Estimates, from a fitted model

For each compound: ML-estimated Debye temperature Θ_D [K]; ML-estimated bulk modulus [GPa]; ML-estimated thermal conductivity λ [W m⁻¹ K⁻¹]; ML-estimated average volume per atom [Å³]
BSbO₃ is 311 32.9 4.20 13.5
Ca₂Ti₂Sb₂OF₂ is 284 71 1.74 18.4
LiLu(WO₄)₂ [No. 15] is 327 123 3.00 11.8
BaCr₂Sb₂ is 217 48.6 8.9 25
TiMnSb is 322 89 8.7 17.8
LaPtMn₃ is 248 90 5.7 18.5
SrV₂Sb₂ is 225 56 3.60 24
Ba₃Si₉B₃₆Co is 862 149 13.6 10.6
Nb₄ReSi₃ is 431 211 15.9 15.5
Sr₀.₅₆Ca₀.₄₄Al₂Si₂ is 417 64 5.4 22
Lu2GaPd2 is 214 102 17.8 19.6
MgFeGe is 360 85 8.0 15.7
GdSeIn is 202 59 10.6 26
Zr₂Y₃Ni is 206 62 1.65 25
ScBi₂Rh₂ is 194 107 8.7 20
HfTaTiCrZr [Im-3m] is 230 120 12.4 18.7
Cl₀.₈₉Zn₀.₁₁ is 150 7.4 1.19 28
V0.8Ta0.2 is 308 178 15.1 14.7
Cd₃Al₂Ti₆S₁₈ is 297 52 1.07 21
NiRuSSi is 385 155 8.5 13.5
LaNi is 170 53 19.1 23
Hf₄N₇ [No. 14] is 497 274 12.3 10.7
Ca₃Cr₂Ge₇PbO₂₁ is 416 104 1.78 12.9
LaMn₄Ge₁₂ is 371 95 5.7 16.9
Mg₂NiH₆ is 602 62 10.2 7.7
Al1.01Co0.198B0.297Ni0.495 is 553 155 26.4 12.0
Ba₂Mn₂CuAs₂O₂ is 259 63 2.08 19.1
B₂Rh₂Sm is 330 168 24.4 14.1
AgNi5 is 377 161 103 11.9
TlGd₂Se₆ is 185 43.7 1.47 26
NbRhSn₂ is 265 136 10.1 18.9
SmAuMg is 200 70 13.8 23